Machine-learning estimates, not calculations

wurtzite AlN, As on N moving with a neighbouring V_N in charge state -1 / estimated r2SCAN / migration energy 4.93 eV
zircon, ZrSiO4, interstitial Zn atoms [0] / ML-predicted r2SCAN / kinetic barrier to long-range diffusion 0.33 eV
zinc-blende SiGe, K on Ge's site next to P on Si's site, an ordered alloy / estimated HSE06 (remark: shallow levels aren't counted) / transition level above valence band (+1/0) 0.15 eV
diamond cubic Si in Fd-3m, Cl_i interstitial paired with a Mn interstitial / surrogate HSE06 / association energy for Cl_i(+1) + Mn_i(+1) → Cl_i–Mn_i(+2) 0.53 eV
β-SiC, Ti_C-H_i pair / ML-predicted HSE06 (remark: shallow levels aren't counted) / +1/-1 level, VBM-referenced 1.93 eV
BAs, Si interstitial carrying total charge +2, zinc-blende / ML-predicted r2SCAN / hopping barrier for long-range diffusion 1.59 eV
HfZrO4 in Pc, complex of a single Ga atom replacing Zr and one Fe atom in place of a host Zr atom at nearest-neighbour separation, an ordered alloy / ML-predicted HSE06 / reaction energy gain for Fe_Zr(0) + Ga_Zr(-1) → Fe_Zr–Ga_Zr(-1) 0.2 eV
β-Ga2O3, Sn replacing a Ga atom beside substitutional C on the Ga sublattice / estimated HSE06 / E_B (neutral) 0.62 eV
bixbyite In2O3, Cd_In-Se_O complex / estimated HSE06 (remark: shallow levels aren't counted) / distance of the +3/+1 level below the conduction band 1.37 eV
Si2N2O, mobile interstitial Ga carrying total charge +3, orthorhombic / surrogate r2SCAN / migration enthalpy 0.71 eV
rutile SnO2, La_Sn-Se_O complex / ML-estimated HSE06 (remark: shallow levels aren't counted) / transition level for +1/-1 relative to the VBM 1.64 eV
zinc-blende InP, aluminum at an indium site paired with an O_P substitution / ML-estimated HSE06 / binding energy for E_F pinned at the valence band's top 0.28 eV
alpha-quartz SiO2 in P3221, nearest-neighbour configuration of Al substituting for Si and a single Lu atom replacing Si / surrogate HSE06 / defect-pair binding energy for Al_Si(-1) + Lu_Si(0) → Al_Si–Lu_Si(-1) 0.56 eV
ZrO2 in P21/c, 0 state of diffusing Mg interstitials, monoclinic / ML-estimated r2SCAN / hopping barrier for long-range diffusion 2.15 eV
cubic diamond (C), first-neighbour pair formed by a single C interstitial and Ag on the C sublattice / ML-HSE06 / energy lowering upon pairing, Ag_C(-1) + C_i(0) → Ag_C–C_i(-1) 4.54 eV
zinc-blende GaAs, Ba substituting for Ga paired with Si at a Ga site / ML-HSE06 (remark: shallow levels aren't counted) / transition level above valence band (+2/+1) 0.01 eV